Estimates for ideal, clean interfaces

formula	functional	remark	result
sinoite-type Si₂N₂O(010) with a Ba(110) overlayer	estimated r2SCAN+rVV10	this method failed its lab check	work of separation (WoS) 2.15 J m⁻²
TiSi₂(010) (Cmcm) on HfIr₃(100) (Pm3̄m)	estimated r2SCAN+rVV10	-	work of interfacial separation 5.56 J m⁻²
In(110) (I4/mmm) on Nb₂Se₃(101̄) (P2₁/m)	estimated r2SCAN+rVV10	-	work of interfacial separation 0.69 J m⁻²
V₂GaC(0001) (P6₃/mmc) on Au(111) (Fm3̄m)	estimated r2SCAN+rVV10	-	work of interfacial separation 4.52 J m⁻²